Machine-learning estimates, not calculations

With ML-predicted r2SCAN+rVV10, we obtain for F-43m ZnTe(100) on P-3m1 CaMg2N2(0001) a W_sep of 0.92 J m⁻².